These calculated values have been blurred a little, so none is exact

fluorite-type NiSi2, silicon-vacancy-assisted migration of silicon-site germanium | approximate r²SCAN | migration energy (Em) for three-dimensional transport 1.58 eV
bixbyite Y2O3, migration of the tantalum interstitial, doubly positive, unpaired electrons: 3 | approximate HSE06 (remark: If the spin changes on the way, to 1 unpaired electrons, the barrier in r2SCAN could be as low as 2.12 eV; If the spin changes on the way, to 1 unpaired electrons, the barrier in HSE06 could be as low as 2.26 eV) | migration energy (Em) for three-dimensional transport 2.56 eV
Si, migration of the manganese interstitial, net charge 0, unpaired electrons: 3 | approximate r²SCAN (remark: The lowest form's or the saddle's largest moves, in the smaller cell and then in HSE06, add up to over 0.8 Å, so HSE06's value is less sure) | migration energy (Em) for three-dimensional transport 0.49 eV
θ-Al2O3, migration of the tin interstitial, net charge +4 | approximate r²SCAN (remark: r2SCAN's barrier changed by +0.51 eV from the smaller supercell to the larger, so it may not be converged in the cell's size; In r2SCAN a form with the displaced host atom further from the guest, or the host further rearranged, lies up to 0.4 eV below the lowest compact form; The r2SCAN search in 100 sites also met a path whose top is at only about 1.6 eV) | migration barrier along [0 0 1] 2.22 eV